formula; symmetry; case; method; remark; result
orthorhombic SrZnO2 (strontium zinc oxide); Pca2_1, orthorhombic; -; ML-r²SCAN; -; predicted E_gap 2.49 eV
ErPt3 on AlSb(001); -; -; ML-r²SCAN; -; interfacial energy σ -0.09 J/m²
amorphous Ge30Si24Se46; -; -; ML-r²SCAN; a learned potential made the glass; static relative permittivity εr 12.5
amorphous Al2O3 with a TcOs metal gate; -; -; ML-r²SCAN; "a learned potential made the glass; this method failed a lab check"; effective metal work function 4.39 eV
CsLi(ClO3)2; R-3; (11-26) surface; ML-r²SCAN; -; E_surf 0.17 J/m²
LaPd2In3; P6/mmm; (30-31) surface; ML-r²SCAN; -; electron work function 3.87 eV
Ni (001) coating on TiC (001); -; -; ML-r2SCAN+rVV10; this method failed a lab check; work of separation W_sep 3.61 J/m²
hexagonal Lu-In compound Lu5In3; P6_3/mcm, hexagonal; -; ML-r²SCAN; -; incompressibility 60 GPa
tetragonal gadolinium tin germanide Gd4SnGe2(312) surface; I-42d, tetragonal; -; ML-r2SCAN+rVV10; -; E_surf 1.28 J/m²
monoclinic gadolinium zinc tin oxide Gd2ZnSnO6; P2_1/c, monoclinic; -; ML-r²SCAN; -; incompressibility 168 GPa
tetragonal YAsO4 (yttrium arsenate); I4_1/a, tetragonal; (001) surface, from the bulk band edges; ML-r²SCAN; -; E_vac − E_VBM 7.87 eV
Ti2RuSi3; Pmma; -; ML-r2SCAN, quasi-harmonic to first order; -; r2SCAN-calculated average linear thermal expansivity at T = 300 K 8.7 10⁻⁶/K